Approximate values from a learned model for real and hypothetical materials

| Compound | Space group | Functional | Remark | Result |
|---|---|---|---|---|
| osmium(0001)/zinc oxide (11−20) interface | - | ML-r2SCAN+rVV10 with HSE06 band edges | - | electron barrier 0.21 eV |
| amorphous Ge–Te–S (18 at.% Ge, 37 at.% Te and 45 at.% S) | - | ML-r2SCAN meta-GGA | a learned potential made the glass | static dielectric constant 12.9 |
| amorphous Sb–Se (57 at.% Sb and 43 at.% Se) | - | ML-r2SCAN+D3 | a learned potential made the glass | formation energy -0.10 eV/atom |
| amorphous yttrium aluminum oxide (Al/(Y+Al) = 0.2) | - | ML-r2SCAN+rVV10 | a learned potential made the glass | Young's modulus 115 GPa |
| lanthanum yttrium oxide/lanthanum indate heterojunction, strained to SrZr0.25Hf0.75O3 (001) | - | an ML model of a dielectric-dependent hybrid + spin-orbit coupling | this method failed a lab check | electron barrier from the first layer into the second -1.89 eV |
| Co2CuGe2(2 1 1) | Pmma, #51 | ML-r2SCAN meta-GGA | - | work function 4.73 eV |
| gold(001)/yttrium phosphate (100) interface | - | ML-r2SCAN+rVV10 with HSE06 band edges | - | electron barrier 4.18 eV |
| titanium disulfide/monolayer lead iodide junction | - | ML-r2SCAN+rVV10 | - | unrelaxed work of separation 0.20 J/m² |